ML-HSE06 + spin-orbit coupling predicts that the In$_{x}$Ga$_{1-x}$As (x = 0.5625)/In$_{0.125}$Al$_{0.5625}$Ga$_{0.3125}$As$_{0.375}$Sb$_{0.625}$ interface on a (001) InP substrate (remark: this method failed a lab check) has a conduction-band edge of In$_{0.125}$Al$_{0.5625}$Ga$_{0.3125}$As$_{0.375}$Sb$_{0.625}$ above that of In$_{0.5625}$Ga$_{0.4375}$As of 1.04 eV.

ML-HSE06 + spin-orbit coupling gives the In$_{x}$Al$_{1-x}$N (x = 0.25)/Al$_{x}$Ga$_{1-x}$N (x = 0.6875) interface on a (0001) AlN substrate (remark: this method failed a lab check) a conduction-band edge of Al$_{0.6875}$Ga$_{0.3125}$N above that of In$_{0.25}$Al$_{0.75}$N of 0.95 eV.

ML-HSE06 + spin-orbit coupling gives the In$_{x}$Al$_{1-x}$As (x = 0.6875)/In$_{0.6875}$Ga$_{0.3125}$As$_{0.3125}$P$_{0.6875}$ interface on a (001) InP substrate (remark: this method failed a lab check) a conduction-band edge of In$_{0.6875}$Ga$_{0.3125}$As$_{0.3125}$P$_{0.6875}$ above that of In$_{0.6875}$Al$_{0.3125}$As of -0.04 eV.

ML-HSE06 + spin-orbit coupling gives In0.8125Ga0.1875As0.375P0.625/In0.125Al0.625Ga0.25As0.4375Sb0.5625 on GaAs(001) (remark: this method failed a lab check) a conduction-band edge of In$_{0.125}$Al$_{0.625}$Ga$_{0.25}$As$_{0.4375}$Sb$_{0.5625}$ above that of In$_{0.8125}$Ga$_{0.1875}$As$_{0.375}$P$_{0.625}$ of 0.46 eV.

ML-HSE06 + spin-orbit coupling gives the GaAs$_{1-x}$P$_{x}$ (x = 0.375)/ZnSe$_{1-x}$Te$_{x}$ (x = 0.25) interface on a (110) InAs substrate (remark: this method failed a lab check) a conduction-band edge of ZnSe$_{0.75}$Te$_{0.25}$ above that of GaAs$_{0.625}$P$_{0.375}$ of 0.47 eV.

ML-HSE06 + spin-orbit coupling predicts that the AlAs$_{1-x}$P$_{x}$ (x = 0.75)/Al$_{x}$Ga$_{1-x}$P (x = 0.125) interface on a (110) Si$_{0.25}$Ge$_{0.75}$ substrate (remark: this method failed a lab check) has a conduction-band edge of Al$_{0.125}$Ga$_{0.875}$P above that of AlAs$_{0.25}$P$_{0.75}$ of 0.28 eV.

ML-HSE06 + spin-orbit coupling gives In0.1875Al0.8125N/Al0.125Ga0.875N on AlN(0001) (remark: this method failed a lab check) a conduction-band edge of Al$_{0.125}$Ga$_{0.875}$N above that of In$_{0.1875}$Al$_{0.8125}$N of -0.08 eV.

ML-HSE06 + spin-orbit coupling gives In0.125Al0.375Ga0.5N/In0.125Al0.25Ga0.625N on Al0.1875Ga0.8125N(10−10) (remark: this method failed a lab check) a conduction-band edge of In$_{0.125}$Al$_{0.25}$Ga$_{0.625}$N above that of In$_{0.125}$Al$_{0.375}$Ga$_{0.5}$N of -0.11 eV.